a-Al78Zr11B11 (at.%) by ML-r2SCAN meta-GGA (remark: a learned potential made the glass) → mass density ρm 3.78 g/cm³
non-crystalline ZnO–In2O3–B2O3 (85.1 mol% ZnO, 9.2 mol% In2O3, 5.7 mol% B2O3) by ML-r2SCAN+rVV10 (remark: a learned potential made the glass) → mass density ρm 5.55 g/cm³
amorphous Co68Zr18B14 oxide by ML-r2SCAN+rVV10 (remark: a learned potential made the glass) → mass density ρm 5.12 g/cm³
non-crystalline SiO2–BaO (59 mol% SiO2, 41 mol% BaO) by ML-r2SCAN+rVV10 (remark: a learned potential made the glass) → mass density ρm 3.93 g/cm³